Surrogate-model predictions for materials that may not exist (not simulated directly)

Within ML-r²SCAN+rVV10 with HSE06 band edges, NiAl(110) on a cubic perovskite-structured KTaO₃(110) substrate is found to have a Schottky barrier height for electrons of -0.42 eV. Ag(001) on a shcherbinaite-structured V₂O₅(001) substrate was studied in ML-r²SCAN+rVV10 with HSE06 band edges, where its Schottky barrier height for electrons equals 0.53 eV.